None of the values below was calculated or measured; each is a machine-learned estimate of what the named method would yield. Some random noise has been added.

For a defect pair in Si (Fd-3m) with Zr at a site normally held by Si next to an interstitial Al atom (remark: all defects neutral), we find the ML-predicted HSE06 pairwise binding energy to be 1.8 eV.
Modelling MgCO3(10-14) (calcite structure) coated with Cu(001), with S at a coverage of 1/2 ML at the boundary (remark: not checked against measurements) with ML-predicted r2SCAN, one finds that the relaxed work of adhesion is 0.0 J/m².
The defect-defect binding energy that ML-predicted HSE06 assigns to Ti at a site normally held by La immediately neighbouring substitutional Ti on the Al site in LaAlO3 (remark: all defects neutral) is 0.50 eV.
Within the ML-predicted r2SCAN approximation, the work of separation (relaxed separated slabs minus the joined interface, per unit area, with the impurity on its preferred side) for Bi(0001)/FeB-type TiSi(210) with H at an areal density of 9.6 nm^-2 between film and substrate (remark: not checked against measurements) takes the value 0.19 J/m².
Applied to the Pd_i defect and one La atom in place of a host Ga atom side by side in zinc-blende GaP, ML-predicted HSE06 gives the pair dissociation energy (energy needed to split the neutral pair into isolated neutral defects) as 0.8 eV.
In the case of Al occupying one La site paired with an interstitial Ta atom at nearest-neighbour distance in hexagonal La2O3 (remark: all defects neutral), the defect-defect binding energy from ML-predicted HSE06 is about 2.27 eV.
ML-predicted HSE06 puts the pair stabilization energy (energy saved by combining two neutral defects into a neutral complex) for the nearest-neighbour configuration of a single Te atom replacing O and Se on the O sublattice in rutile TiO2 at 0.45 eV.
Applied to a complex of the Mo_Si substitutional defect and Na substituting for Si at nearest-neighbour separation in silicon, ML-predicted HSE06 gives the defect binding energy (pair and separate parts all uncharged, positive means bound) as about 2.13 eV.
At the ML-predicted r2SCAN+rVV10 level, the film-substrate work of separation (including relaxation, with the impurity remaining on the surface where it is more stable) for the AgMg(110)/Si-ended Ti3SiC2(0001) (312 MAX structure) interface after the addition of N at 7.8 atoms per nm² (remark: this method has passed no lab check, and failed one on pairs that react) is 1.3 J/m2.
The ML-predicted HSE06 data give the binding energy (separated minus paired, all defects neutral) for GaN (P63mc) with the H interstitial sitting right next to Zr at a site normally held by Ga as 0.97 eV.
